| compound | method | remark | result |
|---|---|---|---|
| junction between AgNbO$_3$ and LaAl$_{0.25}$Sc$_{0.75}$O$_3$, coherently strained to (001)-oriented Ba$_{0.5}$Sr$_{0.5}$HfO$_3$ | an ML model of a dielectric-dependent hybrid + spin-orbit coupling | this method failed a lab check | valence band discontinuity ΔE$_v$ (positive if higher in AgNbO$_3$) 0.80 eV |
| junction between BaSn$_{0.5}$Ge$_{0.5}$O$_3$ and KTaO$_3$, coherently strained to (001)-oriented K$_{0.5}$Ag$_{0.5}$TaO$_3$ | an ML model of a dielectric-dependent hybrid + spin-orbit coupling | this method failed a lab check | valence band discontinuity ΔE$_v$ (positive if higher in BaSn$_{0.5}$Ge$_{0.5}$O$_3$) 0.18 eV |
| junction between β-Al$_{0.25}$In$_{0.5}$Ga$_{1.25}$O$_3$ and β-AlGaO$_3$, coherently strained to (−201)-oriented β-Al$_{1.5}$In$_{0.25}$Ga$_{0.25}$O$_3$ | an ML model of a dielectric-dependent hybrid + spin-orbit coupling | this method failed a lab check | valence band discontinuity ΔE$_v$ (positive if higher in β-Al$_{0.25}$In$_{0.5}$Ga$_{1.25}$O$_3$) 0.63 eV |
| junction between PbTiO$_3$ and LaAlO$_3$, coherently strained to (001)-oriented La$_{0.5}$Bi$_{0.5}$Al$_{0.25}$Sc$_{0.75}$O$_3$ | an ML model of a dielectric-dependent hybrid + spin-orbit coupling | this method failed a lab check | valence band discontinuity ΔE$_v$ (positive if higher in PbTiO$_3$) 1.06 eV |
| junction between β-Al$_{0.25}$In$_{0.5}$Ga$_{1.25}$O$_3$ and β-In$_{0.25}$Ga$_{1.75}$O$_3$, coherently strained to (−201)-oriented β-Ga$_2$O$_3$ | an ML model of a dielectric-dependent hybrid + spin-orbit coupling | this method failed a lab check | valence band discontinuity ΔE$_v$ (positive if higher in β-Al$_{0.25}$In$_{0.5}$Ga$_{1.25}$O$_3$) 0.23 eV |
| junction between β-Al$_{0.5}$In$_{0.5}$GaO$_3$ and β-Al$_{1.25}$Ga$_{0.75}$O$_3$, coherently strained to (−201)-oriented β-Ga$_2$O$_3$ | an ML model of a dielectric-dependent hybrid + spin-orbit coupling | this method failed a lab check | valence band discontinuity ΔE$_v$ (positive if higher in β-Al$_{0.5}$In$_{0.5}$GaO$_3$) 0.68 eV |
| junction between β-AlGaO$_3$ and β-In$_{0.5}$Ga$_{1.5}$O$_3$, coherently strained to (001)-oriented β-Ga$_2$O$_3$ | an ML model of a dielectric-dependent hybrid + spin-orbit coupling | this method failed a lab check | valence band discontinuity ΔE$_v$ (positive if higher in β-AlGaO$_3$) -0.24 eV |
| junction between PbGeO$_3$ and KTaO$_3$, coherently strained to (001)-oriented Y$_{0.5}$Bi$_{0.5}$Ga$_{0.25}$Lu$_{0.75}$O$_3$ | an ML model of a dielectric-dependent hybrid + spin-orbit coupling | this method failed a lab check | valence band discontinuity ΔE$_v$ (positive if higher in PbGeO$_3$) 0.86 eV |
| β-Al1.5In0.5O3/β-Al1.5Ga0.5O3 on β-AlGaO3(010) | an ML model of a dielectric-dependent hybrid + spin-orbit coupling | this method failed a lab check | valence band discontinuity ΔE$_v$ (positive if higher in β-Al$_{1.5}$In$_{0.5}$O$_3$) -0.06 eV |
| junction between LaScO$_3$ and LaGa$_{0.5}$In$_{0.5}$O$_3$, coherently strained to (001)-oriented KTaO$_3$ | an ML model of a dielectric-dependent hybrid + spin-orbit coupling | this method failed a lab check | valence band discontinuity ΔE$_v$ (positive if higher in LaScO$_3$) 0.02 eV |
| SrSnO3/AgTaO3 on Sr0.5Ca0.5HfO3(001) | an ML model of a dielectric-dependent hybrid + spin-orbit coupling | this method failed a lab check | valence band discontinuity ΔE$_v$ (positive if higher in SrSnO$_3$) -1.18 eV |
| AgNbO3/LaAl0.75Lu0.25O3 on SrTiO3(001) | an ML model of a dielectric-dependent hybrid + spin-orbit coupling | this method failed a lab check | valence band discontinuity ΔE$_v$ (positive if higher in AgNbO$_3$) 0.62 eV |
| junction between β-Al$_{0.75}$In$_{0.5}$Ga$_{0.75}$O$_3$ and β-Ga$_2$O$_3$, coherently strained to (010)-oriented β-Al$_{1.25}$Ga$_{0.75}$O$_3$ | an ML model of a dielectric-dependent hybrid + spin-orbit coupling | this method failed a lab check | valence band discontinuity ΔE$_v$ (positive if higher in β-Al$_{0.75}$In$_{0.5}$Ga$_{0.75}$O$_3$) 0.14 eV |
| junction between β-Al$_{0.25}$In$_{0.25}$Ga$_{1.5}$O$_3$ and β-In$_{0.25}$Ga$_{1.75}$O$_3$, coherently strained to (010)-oriented β-Al$_{1.25}$In$_{0.25}$Ga$_{0.5}$O$_3$ | an ML model of a dielectric-dependent hybrid + spin-orbit coupling | this method failed a lab check | valence band discontinuity ΔE$_v$ (positive if higher in β-Al$_{0.25}$In$_{0.25}$Ga$_{1.5}$O$_3$) 0.05 eV |
| SrHfO3/PbSn0.75Ti0.25O3 on CaHfO3(001) | an ML model of a dielectric-dependent hybrid + spin-orbit coupling | this method failed a lab check | valence band discontinuity ΔE$_v$ (positive if higher in SrHfO$_3$) -1.07 eV |
| junction between NaSbO$_3$ and CaZr$_{0.75}$Sn$_{0.25}$O$_3$, coherently strained to (001)-oriented Ba$_{0.5}$Ca$_{0.5}$TiO$_3$ | an ML model of a dielectric-dependent hybrid + spin-orbit coupling | this method failed a lab check | valence band discontinuity ΔE$_v$ (positive if higher in NaSbO$_3$) -0.35 eV |
| junction between Ba$_{0.5}$Sr$_{0.5}$Hf$_{0.75}$Ti$_{0.25}$O$_3$ and CaHfO$_3$, coherently strained to (001)-oriented PrScO$_3$ | an ML model of a dielectric-dependent hybrid + spin-orbit coupling | this method failed a lab check | valence band discontinuity ΔE$_v$ (positive if higher in Ba$_{0.5}$Sr$_{0.5}$Hf$_{0.75}$Ti$_{0.25}$O$_3$) 0.17 eV |
| CaZr0.5Ge0.5O3/PbTiO3 on SrTiO3(001) | an ML model of a dielectric-dependent hybrid + spin-orbit coupling | this method failed a lab check | valence band discontinuity ΔE$_v$ (positive if higher in CaZr$_{0.5}$Ge$_{0.5}$O$_3$) -1.74 eV |
| junction between Ba$_{0.5}$Sr$_{0.5}$Sn$_{0.25}$Ge$_{0.75}$O$_3$ and KNbO$_3$, coherently strained to (001)-oriented KNbO$_3$ | an ML model of a dielectric-dependent hybrid + spin-orbit coupling | this method failed a lab check | valence band discontinuity ΔE$_v$ (positive if higher in Ba$_{0.5}$Sr$_{0.5}$Sn$_{0.25}$Ge$_{0.75}$O$_3$) 0.17 eV |
| junction between β-Al$_{0.75}$Ga$_{1.25}$O$_3$ and β-AlGaO$_3$, coherently strained to (001)-oriented β-Al$_{1.25}$In$_{0.25}$Ga$_{0.5}$O$_3$ | an ML model of a dielectric-dependent hybrid + spin-orbit coupling | this method failed a lab check | valence band discontinuity ΔE$_v$ (positive if higher in β-Al$_{0.75}$Ga$_{1.25}$O$_3$) 0.06 eV |
| junction between KNbO$_3$ and PbHf$_{0.25}$Sn$_{0.75}$O$_3$, coherently strained to (001)-oriented PbHfO$_3$ | an ML model of a dielectric-dependent hybrid + spin-orbit coupling | this method failed a lab check | valence band discontinuity ΔE$_v$ (positive if higher in KNbO$_3$) -0.23 eV |
| junction between Ba$_{0.5}$Ca$_{0.5}$Zr$_{0.75}$Ge$_{0.25}$O$_3$ and NaSbO$_3$, coherently strained to (001)-oriented CaZr$_{0.5}$Ge$_{0.5}$O$_3$ | an ML model of a dielectric-dependent hybrid + spin-orbit coupling | this method failed a lab check | valence band discontinuity ΔE$_v$ (positive if higher in Ba$_{0.5}$Ca$_{0.5}$Zr$_{0.75}$Ge$_{0.25}$O$_3$) 0.61 eV |
| junction between LaAlO$_3$ and CaSn$_{0.25}$Ti$_{0.75}$O$_3$, coherently strained to (001)-oriented Sr$_{0.5}$Ca$_{0.5}$GeO$_3$ | an ML model of a dielectric-dependent hybrid + spin-orbit coupling | this method failed a lab check | valence band discontinuity ΔE$_v$ (positive if higher in LaAlO$_3$) 0.16 eV |
| PbHfO3/BiScO3 on BiScO3(001) | an ML model of a dielectric-dependent hybrid + spin-orbit coupling | this method failed a lab check | valence band discontinuity ΔE$_v$ (positive if higher in PbHfO$_3$) 0.06 eV |